Crystal & Symmetry & Method & Remark & Highest zone-center phonon [cm-1] \\
\hline
HfI$_2$Br$_2$ & P2/c & ML-r2SCAN+rVV10 & without LO-TO splitting & 217 \\
InZnYSe$_3$ & Pnma & ML-r2SCAN+rVV10 & without LO-TO splitting & 236 \\
HoMgCdSe2S2 & R-3 & ML-r2SCANh & without LO-TO splitting & 328 \\
chromium silicon tritelluride & R$\bar{3}$ & ML-r²SCAN & without LO-TO splitting & 506 \\
dipotassium trisulfide & Cmc2$_1$ & ML-r2SCAN+rVV10 & without LO-TO splitting & 459 \\
Li$_4$P$_2$O$_6$ & P$\bar{3}$m1 & ML-r²SCAN & without LO-TO splitting & 1087 \\
GdRbP$_2$O$_7$ & P2$_1$/c & ML-r²SCAN & without LO-TO splitting & 1230 \\
MgBeTe2 & I-42d & ML-r2SCAN+rVV10 & without LO-TO splitting & 446 \\
HgBi$_2$Se$_2$S$_2$ & R$\bar{3}$m & ML-r²SCAN & without LO-TO splitting & 256 \\
Bi$_2$BaF$_{12}$ & P1 & ML-r²SCAN & without LO-TO splitting & 593 \\
Al$_2$CaSe$_2$S$_2$ & Cccm & ML-r²SCAN & without LO-TO splitting & 492 \\
Y$_2$Ba$_2$O$_5$ & C2/m & ML-r²SCAN & without LO-TO splitting & 534 \\
LiSr$_2$Si$_2$O$_7$ & P$\bar{4}$2$_1$m & ML-r²SCAN & without LO-TO splitting & 1024 \\
LiBe6Al2AgO10 & P2/m & ML-r²SCAN & without LO-TO splitting & 996 \\
Cu3Ti2O6 & C2/m & ML-r2SCAN+U & without LO-TO splitting & 757 \\
K7Na2EuAs2O24 & P-1 & ML-r²SCAN & without LO-TO splitting & 1143 \\
CoMgSi$_2$O$_6$ & C2/c & ML-r2SCAN+U & without LO-TO splitting & 1049 \\
CuNa$_2$As & Cmcm & ML-r2SCAN+rVV10 & without LO-TO splitting & 296 \\
Cr$_2$V$_2$BeLiP$_2$O$_{15}$ & R3 & ML-r2SCAN+U & without LO-TO splitting & 1115 \\
WAl$_6$Ba$_4$O$_{16}$ & I$\bar{4}$m2 & ML-r2SCANh & without LO-TO splitting & 986 \\
MgK$_4$As$_2$ & R$\bar{3}$m & ML-r2SCAN+rVV10 & without LO-TO splitting & 370 \\
V$_3$Cr$_2$AlO$_{12}$ & C2/m & ML-r2SCAN+U & without LO-TO splitting & 944 \\
Tl$_2$GeTe$_3$O$_{12}$ & P$\bar{1}$ & ML-r²SCAN & without LO-TO splitting & 829 \\
Ca4Hf2O3F10 & P-1 & ML-r²SCAN & without LO-TO splitting & 706 \\
Cd3B2Se3S3 & C2/c & ML-r²SCAN & without LO-TO splitting & 846 \\
MgNa$_6$S$_4$ & P6$_3$mc & ML-r²SCAN & without LO-TO splitting & 351 \\
AlWNbTi & I4mm & ML-r²SCAN & without LO-TO splitting & 329 \\
potassium monouranate & I4/mmm & ML-r²SCAN & without LO-TO splitting & 695 \\
Ba$_2$AuLa$_2$O$_6$ & C2/m & ML-r²SCAN & without LO-TO splitting & 553 \\
NiAg$_7$F$_{12}$ & R$\bar{3}$ & ML-r2SCAN+U & without LO-TO splitting & 431 \\
Rb2Sm2RuO7 & R-3c & ML-r²SCAN & without LO-TO splitting & 696 \\
Cr$_2$Mg$_3$Si$_3$O$_{12}$ garnet & - & ML-r2SCAN+U & without LO-TO splitting & 1042 \\